Estimated by a model fitted to DFT

When the Br_O-V_O pair [-1] in HfSiO4 (zircon-type) is calculated with ML-r2SCAN, the migration enthalpy is 4.3 eV.